Within ML-r2SCAN, Cs4Ca3F10 (space group I4/mmm) (T/K = 300) is found to have a volumetric heat capacity at constant volume of 1.93 MJ/(m³ K).
Within ML-r2SCAN, Sc3CrS6 (space group Pnnm) (T/K = 300) is found to have a volumetric heat capacity at constant volume of 1.98 MJ/(m³ K).